| Compound | Space group | Case | Functional | Remark | Result |
|---|---|---|---|---|---|
| Ni2AlSe4 | P-3m1 | - | ML-r2SCAN+rVV10 | - | estimated band gap 0.0 eV |
| Dy4RhGa12 | Im-3m | neutral Ga vacancy, Ga-rich | ML-DFT (r2SCAN) | - | defect formation enthalpy ΔH<sub>f</sub> 1.3 eV |
| triclinic SrH<sub>12</sub>C<sub>11</sub>N<sub>5</sub>O<sub>9</sub> | P-1, triclinic | Va<sub>N</sub> | ML-DD-RSH-CAM | further charges may be stable | trap level E<sub>t</sub> − E<sub>v</sub> (+/0) 2.4 eV |
| two-layer SrHBr | - | - | ML-r2SCAN+rVV10 | this method failed a lab check | separation work 0.32 J/m² |
| hexagonal gallium sulfide GaS | P6<sub>3</sub>/mmc, hexagonal | (0001)-oriented surface | ML-DFT (r2SCAN) | - | ionisation energy 6.2 eV |
| Ru (11-20)/monolayer MoSSe (Se side down) | - | - | ML-r2SCAN+rVV10 with HSE06 band edges | this method failed a lab check | Schottky barrier to the conduction band 1.0 eV |
| orthorhombic NiTi(PO<sub>4</sub>)<sub>2</sub> | Pnnm, orthorhombic | - | ML-r2SCAN+U | without LO-TO splitting | highest optical phonon frequency at Γ 1216 cm-1 |
| CeSiGe5Rh4 | Pmc21 | - | ML-DFT (r2SCAN) | - | bulk modulus B<sub>0</sub> 147 GPa |
| Rb2UNbSbWO12 | P-1 | (210) surface, from the bulk band edges | ML-hybrid DFT (HSE06) | - | ionisation energy 8.0 eV |
| hexagonal gadolinium nickel phosphide Gd<sub>2</sub>Ni<sub>12</sub>P<sub>7</sub> | P-6, hexagonal | (12-30)-oriented surface | ML-DFT (r2SCAN) | - | electron work function 4.3 eV |
| Si<sub>19.9</sub>Sr<sub>14.8</sub>Al<sub>4.3</sub>O<sub>61</sub> glass | - | - | an ML model of a learned potential | - | mass density (ρ) 3.3 g/cm3 |
| rhombohedral Sb<sub>2</sub>TeSe<sub>2</sub> | R-3m, rhombohedral | (01-15)-oriented surface | an ML model of the study of adsorption in HSE06+D4 (starting from r2SCAN+rVV10's structures) | - | H* adsorption energy ΔE<sub>ads</sub> (hybrid DFT, HSE06+D4) 0.6 eV |
| interface between Ni (111) and Sr-ended SrVO<sub>3</sub> (001) | - | - | ML-r2SCAN+rVV10 | this method failed a lab check | work of interfacial separation per unit area 1.2 J/m² |
| monoclinic BaMg<sub>2</sub>O<sub>2</sub>(OH)<sub>2</sub> | P2<sub>1</sub>/m, monoclinic | (10-1)-oriented surface | ML-r2SCAN+rVV10 | - | γ<sub>surf</sub> 0.7 J/m² |
| orthorhombic BaGeC | Cmcm, orthorhombic | Ge_C–C_Ge double antisite, charge: 0 | ML-DFT (r2SCAN) | - | total energy change on exchanging the positions of two nearby atoms 3.0 eV |
| LaP5 | P21/m | - | ML-DFT (r2SCAN) | - | E<sub>f</sub> -0.7 eV atom⁻¹ |